Machine-learning estimates, not calculations

When Fm-3m Ag(110) on Pm-3m MgAu(111) is calculated with surrogate r2SCAN+rVV10, the work of separation is 2.16 J/m².